Within ML-GGA-PBEsol, Cr<sub>5</sub>PB<sub>2</sub> (space group P-3m1) is found to have a ρ(300 K) of 74 μΩ-cm.
HfTiSi<sub>4</sub>(11-20) surface (space group P3m1) was studied in ML-r²SCAN, where its γ<sub>surf</sub> equals 1.62 J/m2.
Within ML-r²SCAN, CaNi<sub>2</sub>Sn<sub>2</sub> (space group C2/m) is found to have a Drude plasma energy ħΩ_p of 4.61 eV.
Within ML-r2SCAN+rVV10, the (1-11) surface of Rb3AgGe3H2Br12 (space group P-1) is found to have a γ<sub>surf</sub> of 0.19 J/m2.
Within ML-r2SCAN+rVV10 with HSE06 band edges, a silicon-for-aluminum substitution in InAl<sub>4</sub>Sb<sub>5</sub> (space group Imm2) (remark: further charges may be stable) is found to have a transition level ε(0/+) measured from the VBM of 1.36 eV.
Within ML-r2SCAN+rVV10, C<sub>2</sub>H<sub>6</sub>N<sub>4</sub>O (space group P2<sub>1</sub>/c) is found to have an effective hole mass of 6.5 m_0.
Within ML-r²SCAN, an isolated P solute atom in Ru (ruthenium) (space group P6<sub>3</sub>/mmc) is found to have an E<sub>sol</sub> relative to the pure solute element of 0.13 eV.
Within ML-RPBE, HfTa<sub>8</sub>CoC<sub>6</sub>(11-21) surface (space group P-62m) is found to have an adsorption energy of atomic sulfur at the GGA-RPBE level of -3.05 eV.
Within ML-GGA-PBEsol, Ca<sub>3</sub>NiPd (space group P2<sub>1</sub>/m) is found to have a ρ(300 K) of 23.2 μΩ-cm.
Ca<sub>8</sub>ZrFe<sub>2</sub>N<sub>8</sub> (space group C2/m) was studied in ML-r²SCAN, where its bulk elastic modulus equals 86 GPa.
Within ML-r²SCAN, the (110) surface of Mg4Pt3Au (space group P4/mmm) is found to have a γ<sub>surf</sub> of 1.31 J/m2.
K<sub>12</sub>ZnNiS<sub>8</sub> (space group P4/mcc) was studied in ML-r2SCAN+rVV10, where its bulk elastic modulus equals 24.5 GPa.
Within ML-r2SCAN+rVV10, amorphous 37.7SiO<sub>2</sub>·32.5ZnO·15.6Al<sub>2</sub>O<sub>3</sub>·14.3B<sub>2</sub>O<sub>3</sub> (remark: a learned potential made the glass) is found to have a material density of 3.04 g/cc.
Within ML-r2SCAN+rVV10 with HSE06 band edges, a film of Co<sub>2</sub>FeAl(100) [Fm-3m] on HfO<sub>2</sub>(101) [P4<sub>2</sub>/nmc] (remark: this method failed a lab check) is found to have an electron injection barrier of 2.30 eV.
Within ML-HSE, SrBAsO5 (space group P3121) is found to have a high-frequency dielectric constant ε<sub>∞</sub> of 2.82.
Within ML-r2SCAN+rVV10, YAl<sub>3</sub>Te<sub>6</sub> (space group P2/m) is found to have a rigidity modulus of 13.1 GPa.
YSc<sub>2</sub>Zn<sub>3</sub>(001) surface (space group P4/mmm) was studied in an ML model of the study of adsorption in HSE06 (starting from r2SCAN's structures), where its E<sub>ads</sub>(H) from HSE06 equals -0.79 eV.
Na<sub>5</sub>AgBr<sub>6</sub> (space group P2<sub>1</sub>) was studied in ML-r2SCAN and r2SCAN+rVV10, where its static ε<sub>r</sub> equals 7.2.
amorphous Ge<sub>15</sub>As<sub>20</sub>Sb<sub>5</sub>Se<sub>60</sub> was studied in ML-r2SCAN+D3 (remark: a learned potential made the glass), where its formation energy equals -0.10 eV atom⁻¹.
Within ML-r2SCAN+rVV10, NbWB3 (space group Cmcm) is found to have a rigidity modulus of 226 GPa.
Within ML-r2SCAN on a learned potential's paths, carbon vacancy diffusion in CBi (space group P2<sub>1</sub>/c) (path: the easiest) is found to have a migration barrier of 1.53 eV.
Ca<sub>3</sub>Te<sub>2</sub>S (space group P-3m1) was studied in ML-r2SCAN+rVV10 (remark: without LO-TO splitting), where its maximum zone-center phonon frequency (no LO-TO splitting) equals 268 cm-1.
ScV6In3NiO22 (space group P21/c) was studied in ML-r2SCAN and HSE06, where its static ε<sub>r</sub> equals 10.2.
ZrNb<sub>2</sub>PdPt<sub>2</sub>Au (space group P4<sub>2</sub>/mcm) was studied in ML-r²SCAN, where its Drude plasma energy ħΩ_p equals 4.73 eV.